| crystal | space group | case | functional | remark | result |
|---|---|---|---|---|---|
| Fe7Ga4Al20 | Pm-3 | - | ML-r2SCAN meta-GGA | - | bulk modulus 116 GPa |
| amorphous Si49Fe35P16 oxide | - | - | ML-r2SCAN+rVV10 | a learned potential made the glass | formation energy -2.63 eV/atom |
| AlGaN<sub>2</sub>(010) [wurtzite (10-10)]/Bi<sub>2</sub>GeTe<sub>4</sub>(0001) junction | - | - | ML-r2SCAN+rVV10 with HSE06 band edges | - | valence offset (film less substrate) -1.27 eV |
| amorphous As30S38Zr32 | - | - | ML-r2SCAN+rVV10 | a learned potential made the glass | density 4.69 g/cm³ |
| Li<sub>3</sub>CoO<sub>4</sub> | Pmn2<sub>1</sub>, #31 | - | ML-HSE06 hybrid DFT | - | electronic permittivity 3.91 |
| β-Al<sub>0.75</sub>In<sub>0.5</sub>Ga<sub>0.75</sub>O<sub>3</sub>/β-AlGaO<sub>3</sub> heterojunction, strained to β-Al<sub>0.25</sub>Ga<sub>1.75</sub>O<sub>3</sub> (010) | - | - | an ML model of a dielectric-dependent hybrid with spin–orbit coupling | this method failed a lab check | electron barrier from the first layer into the second 1.19 eV |
| crystalline PdRh/a-HfO<sub>2</sub>, with 4.5 interfacial O atoms per nm² | - | - | ML-r2SCAN meta-GGA | a learned potential made the glass; this method failed a lab check | effective work function 5.75 eV |
| RhMo/a-SiO<sub>2</sub> | - | - | ML-r2SCAN meta-GGA | a learned potential made the glass | unrelaxed work of separation 1.10 J/m² |
| Cu<sub>3</sub>In<sub>5</sub> | I4/m, #87 | neutral V<sub>Cu</sub> center, copper-rich environment | ML-r2SCAN meta-GGA | - | defect formation energy -0.02 eV |
| a-Fe<sub>65</sub>B<sub>19</sub>Hf<sub>16</sub> | - | - | ML-r2SCAN meta-GGA | a learned potential made the glass | density 9.24 g/cm³ |
| C<sub>13</sub>H<sub>14</sub>BN<sub>3</sub>O | C2, #5 | - | ML-r2SCAN+rVV10 | - | shear modulus 5.3 GPa |
| amorphous Y51Al37Zr12 oxide | - | - | ML-r2SCAN with HSE06's shift | a learned potential made the glass; this method failed a lab check | predicted Tauc gap 5.54 eV |
| R-3m BaSiF6(11-20) on P42/nmc HfO2(001) | - | - | ML-r2SCAN+rVV10 | this method failed a lab check | work of separation 0.70 J/m² |
| NaCuNpTe3 | P212121 | - | ML-r2SCAN+rVV10 | - | mean electron mass 6.3 m_e |
| In<sub>0.25</sub>Ga<sub>0.75</sub>As/indium antimonide heterojunction, strained to GaAs (001) | - | - | ML-HSE06 with spin–orbit coupling | this method failed a lab check | hole barrier from the first layer into the second -1.31 eV |
| gallium arsenide/Cd<sub>0.375</sub>Mg<sub>0.625</sub>S<sub>0.75</sub>Se<sub>0.125</sub>Te<sub>0.125</sub> heterojunction, strained to GaAs (001) | - | - | ML-HSE06 with spin–orbit coupling | this method failed a lab check | hole barrier from the first layer into the second 1.21 eV |
| NaAgSn | Pnma, #62 | (101) facet | ML-r2SCAN meta-GGA | - | adsorption energy of H2O by r2SCAN -0.55 eV |
| Ca<sub>2</sub>CoSi<sub>2</sub>O<sub>7</sub> | P-42<sub>1</sub>m, #113 | - | ML-r2SCAN+U+rVV10 | - | energy of formation -3.00 eV/atom |
| GaAl4Sb5 | Imm2 | (100) surface | an ML model of the study of adsorption in HSE06+D4 (starting from r2SCAN's structures) | - | adsorption energy of OH by HSE06+D4 -0.48 eV |
| TiTaVS<sub>6</sub> | P4<sub>2</sub>nm, #102 | - | ML-HSE06, on the structure from r2SCAN | - | electronic permittivity 12.1 |
| CsBa<sub>2</sub>UO<sub>5</sub> | Immm, #71 | - | ML-r2SCAN meta-GGA | - | energy of formation -3.06 eV/atom |
| amorphous In14Se86 | - | - | ML-r2SCAN with HSE06's shift | a learned potential made the glass; this method failed a lab check | predicted Tauc gap 1.28 eV |
| Fm-3m Rb2TeCl6(111) on C2/m MgV2O6(201) | - | - | ML-r2SCAN+rVV10 with HSE06 band edges | - | valence offset (film less substrate) 2.09 eV |
| Cs<sub>2</sub>Cu<sub>2</sub>HfSe<sub>4</sub> | C222, #21 | - | ML-r2SCAN meta-GGA | - | mean lattice thermal conductivity with one isotope of each element at 300 K by the Boltzmann equation in r2SCAN 1.05 W/(m K) |
| Al<sub>0.3125</sub>Ga<sub>0.6875</sub>P<sub>0.8125</sub>Sb<sub>0.1875</sub>/Cd<sub>0.3125</sub>Mg<sub>0.6875</sub>S<sub>0.3125</sub>Se<sub>0.6875</sub> heterojunction, strained to InP (001) | - | - | ML-HSE06 with spin–orbit coupling | this method failed a lab check | hole barrier from the first layer into the second 1.60 eV |
| Mg<sub>4</sub>Po<sub>3</sub>S | Pm, #6 | - | ML-r2SCAN+rVV10 | - | mean electron mass 0.166 m_e |
| ScPd<sub>3</sub>(110)/monoclinic hafnium oxide (11-1) | - | - | ML-r2SCAN+rVV10 with HSE06 band edges | this method failed a lab check | electron barrier 1.76 eV |
| LaAl<sub>0.25</sub>Y<sub>0.75</sub>O<sub>3</sub>/LaSc<sub>0.25</sub>In<sub>0.75</sub>O<sub>3</sub> heterojunction, strained to KTaO<sub>3</sub> (001) | - | - | an ML model of a dielectric-dependent hybrid with spin–orbit coupling | this method failed a lab check | electron barrier from the first layer into the second -1.05 eV |
| Zr<sub>2</sub>Sn<sub>3</sub> | Fdd2, #43 | (110) facet | ML-r2SCAN meta-GGA | - | surface energy 1.05 J/m2 |
| Zr<sub>24.7</sub>Hf<sub>7</sub>Al<sub>5.4</sub>Sr<sub>1.5</sub>O<sub>38</sub>N<sub>23.3</sub> glass | - | - | ML-r2SCAN with HSE06's shift | a learned potential made the glass; this method failed a lab check | predicted Tauc gap 3.35 eV |
| amorphous Co88B9Al3 | - | - | ML-r2SCAN meta-GGA | a learned potential made the glass | density 8.48 g/cm³ |
| melt-quenched amorphous MgO-HfO<sub>2</sub>-La<sub>2</sub>O<sub>3</sub> (32 mol% HfO<sub>2</sub> and 14.3 mol% La<sub>2</sub>O<sub>3</sub>, balance MgO) | - | - | ML-r2SCAN+rVV10 | a learned potential made the glass | density 6.16 g/cm³ |